Surrogate-model predictions

At the surrogate r2SCAN+rVV10 level, cubic CoAl (111) on top of cubic CaF2 (111) (remark: this method failed a lab check: work of separation) shows an ideal work of separation (W_sep) of 1.19 J m⁻². At the surrogate r2SCAN+rVV10 level, cubic Au (100) on top of tetragonal TbVO4 (110) (remark: this method failed a lab check: work of separation) shows an ideal work of separation (W_sep) of 0.62 J m⁻². At the surrogate r2SCAN+rVV10 level, cubic NiMnSb (100) on top of cubic InAs (100) (remark: this method failed a lab check: work of separation) shows an ideal work of separation (W_sep) of 2.15 J m⁻². According to surrogate r2SCAN+rVV10, cubic PtIn2 (111) on top of tetragonal Ga2AsP (100) [zincblende (110)] (remark: this method failed a lab check: work of separation) has an ideal work of separation (W_sep) of 1.02 J m⁻². According to surrogate r2SCAN+rVV10, tetragonal Ta2Se (001) on top of cubic MgTe2 (100) (remark: this method failed a lab check: work of separation) has an ideal work of separation (W_sep) of 0.3 J m⁻². According to surrogate r2SCAN+rVV10, monoclinic Pt5Se4 (001) on top of cubic ZrMo2 (111) has an ideal work of separation (W_sep) of 3.29 J m⁻². According to surrogate r2SCAN+rVV10, hexagonal Mg (0001) on top of trigonal ZrS2 (0001) (remark: this method failed a lab check: work of separation) has an ideal work of separation (W_sep) of 0.77 J m⁻². According to surrogate r2SCAN+rVV10, cubic Nb (100) on top of TiSi2 (010) [Cmcm] has an ideal work of separation (W_sep) of 4.47 J m⁻². At the surrogate r2SCAN+rVV10 level, cubic PtP2 (100) on top of tetragonal Ba3In2O6 (001) shows an ideal work of separation (W_sep) of 1.64 J m⁻². At the surrogate r2SCAN+rVV10 level, hexagonal Dy (0001) on top of tetragonal TiAl (101) shows an ideal work of separation (W_sep) of 2.74 J m⁻². At the surrogate r2SCAN+rVV10 level, the Pt (001)–VSi-terminated V3Si (001) interface (remark: this method has passed no lab check, and failed one on pairs that react) shows a separation work of 5.32 J m⁻². According to surrogate r2SCAN+rVV10, orthorhombic Zn2PN3 (100) on top of tetragonal Bi2MgO6 (101) has an ideal work of separation (W_sep) of 2.22 J m⁻². According to surrogate r2SCAN+rVV10, the Ba (110)–LiCl (001) interface (remark: this method failed a lab check: a work of adhesion's change between two substrates) has a separation work of 0.37 J m⁻². At the surrogate r2SCAN+rVV10 level, hexagonal NiSb (10-11) on top of orthorhombic ScGe2 (010) shows an ideal work of separation (W_sep) of 2.7 J m⁻². According to surrogate r2SCAN+rVV10, Ba(110) on NbN(001) (rock salt structure) (remark: this method has passed no lab check, and failed one on pairs that react) has a separation work of 1.11 J m⁻². According to surrogate r2SCAN+rVV10, tetragonal Ir3Si (001) on top of tetragonal Sr2ZnN2 (001) (remark: this method failed a lab check: work of separation) has an ideal work of separation (W_sep) of 2.3 J m⁻². According to surrogate r2SCAN+rVV10, P63/mcm Nb5N6(10-10) on Fd-3m LaRh2(100) has an ideal work of separation (W_sep) of 3.6 J m⁻². According to surrogate r2SCAN+rVV10, cubic Pd3Sn (111) on top of cubic Ag (110) has an ideal work of separation (W_sep) of 2.19 J m⁻². At the surrogate r2SCAN+rVV10 level, hexagonal ThNi2 (10-11) on top of cubic Ta3Al2C (100) shows an ideal work of separation (W_sep) of 3.9 J m⁻². At the surrogate r2SCAN+rVV10 level, orthorhombic SrCaGe (001) on top of trigonal Pr2O2S (01-11) shows an ideal work of separation (W_sep) of 0.7 J m⁻². At the surrogate r2SCAN+rVV10 level, P6/mmm NbB2(10-11) on Pbcn FeAl3Si2(110) shows an ideal work of separation (W_sep) of 2.53 J m⁻². At the surrogate r2SCAN+rVV10 level, trigonal PtTe2 (0001) on top of tetragonal NbP (001) shows an ideal work of separation (W_sep) of 2.29 J m⁻². At the surrogate r2SCAN+rVV10 level, cubic BN (110) on top of orthorhombic ScAlO3 (001) shows an ideal work of separation (W_sep) of 1.9 J m⁻². At the surrogate r2SCAN+rVV10 level, cubic TmMg (100) on top of cubic ZrB12 (111) shows an ideal work of separation (W_sep) of 4.36 J m⁻².